ML estimates for known or invented materials

When Ca3Y3AgTe8 (calcium yttrium silver telluride) in R-3m, No. 166 is calculated with ML-r2SCAN+rVV10 shifted to the HSE06 gap, the estimated onset above band gap is 0.937 eV.
We ran ML-r2SCAN+U shifted to the HSE06 gap on W2MoO7 (tungsten molybdenum oxide) in P1, No. 1 and found that its estimated onset above band gap is 0.245 eV.
We ran ML-r2SCAN+rVV10 shifted to the HSE06 gap on TlAgTeCl6 in P312, No. 149 and found that its estimated onset above band gap is 0.137 eV.
When K8SrCaBr12 in Amm2 is calculated with ML-r2SCAN+rVV10 shifted to the HSE06 gap, the estimated onset above band gap is 0.047 eV.
When Na2Ca3B5O8(SO4)2(OH)2F in C2/c is calculated with ML-r2SCAN shifted to the HSE06 gap, the estimated onset above band gap is 0.734 eV.
When Ba4SiAs4 in P42/nmc, No. 137 is calculated with ML-r2SCAN+rVV10 shifted to the HSE06 gap, the estimated onset above band gap is 0.401 eV.
We ran ML-r2SCAN+U shifted to the HSE06 gap on Ba2Mn2FeF12 in P-1 and found that its estimated onset above band gap is 0.077 eV.
When Ca2BiLuO6 (calcium bismuth lutetium oxide) in C2/m, No. 12 is calculated with ML-r2SCAN+U shifted to the HSE06 gap, the estimated onset above band gap is 0.394 eV.
We ran ML-r2SCAN+rVV10 shifted to the HSE06 gap on B6H10N6O4 in Pnma, No. 62 and found that its estimated onset above band gap is 0.212 eV.
We ran ML-r2SCAN shifted to the HSE06 gap on La3YMo2O12 (lanthanum yttrium molybdenum oxide) in Pca21, No. 29 and found that its estimated onset above band gap is 0.125 eV.
We ran ML-r2SCAN shifted to the HSE06 gap on KPdSn2F11 (potassium palladium tin fluoride) in C2/m, No. 12 and found that its estimated onset above band gap is 0.151 eV.
When AcTa3O9 (actinium tantalum oxide) in Cc, No. 9 is calculated with ML-r2SCAN shifted to the HSE06 gap, the estimated onset above band gap is 0.341 eV.
When AgVHSe2O7 in P21/m, No. 11 is calculated with ML-r2SCAN+U shifted to the HSE06 gap, the estimated onset above band gap is 0.144 eV.
We ran ML-r2SCAN shifted to the HSE06 gap + SOC on ScAsTeSe in R3m, No. 160 and found that its estimated onset above band gap is 0.592 eV.
When AgSbP2Se6 in P1 is calculated with ML-r2SCAN+rVV10 shifted to the HSE06 gap, the estimated onset above band gap is 0.242 eV.
When Nb2V2Cu11O15 in P-1 is calculated with ML-r2SCAN shifted to the HSE06 gap, the estimated onset above band gap is 0.112 eV.
When Ba2NiIrO6 (barium nickel iridium oxide) in Fm-3m, No. 225 is calculated with ML-r2SCAN+U shifted to the HSE06 gap, the estimated onset above band gap is 0.148 eV.
We ran ML-r2SCAN shifted to the HSE06 gap on GdYF6 (gadolinium yttrium fluoride) in P-6, No. 174 and found that its estimated onset above band gap is 0.118 eV.
When Sn2(SO4)3 in P-1, No. 2 is calculated with ML-r2SCAN shifted to the HSE06 gap, the estimated onset above band gap is 0.120 eV.
When Cu4NiSi2S7 in P1, No. 1 is calculated with ML-r2SCAN shifted to the HSE06 gap, the estimated onset above band gap is 0.116 eV.
When CaAl2Sn2Te8 (calcium aluminum tin telluride) in P-3, No. 147 is calculated with ML-r2SCAN shifted to the HSE06 gap, the estimated onset above band gap is 0.295 eV.
We ran ML-r2SCAN shifted to the HSE06 gap on KNb3Cl8 in Cmce and found that its estimated onset above band gap is 0.042 eV.
When RbLiGa2Cl8 (rubidium lithium gallium chloride) in R-3, No. 148 is calculated with ML-r2SCAN+rVV10 shifted to the HSE06 gap, the estimated onset above band gap is 0.067 eV.
We ran ML-r2SCAN shifted to the HSE06 gap on CuPt2O3 in Ama2 and found that its estimated onset above band gap is 0.289 eV.